These calculated values have been blurred a little, so none is exact

Q: What does approximate HSE06 give for Be occupying one Si site directly beside a single Ge atom replacing Si in 4H-SiC (remark: Be_Si–Ge_Si(+1) may not be converged; at or just beyond a band edge in HSE06)?
A: The E_C − ε(+1/0) is 3.76 eV.

Task: estimate the approximate HSE06 result for substitutional silicon on the nitrogen sublattice beside boron in place of one silicon atom in beta-Si3N4 (P63/m) (remark: B_Si–Si_N(0) can rearrange into a lower defect; B_Si–Si_N can rearrange into a lower defect).
Answer: +1/0 thermodynamic level below the CBM 3.42 eV